A fitted model's guesses for known or invented materials (not simulated directly):

At the ML-r2SCAN meta-GGA level, Ba2Sr4Ga9Co4Rh2 (P-4m2) shows a plasma frequency ω_p of 1.99 eV.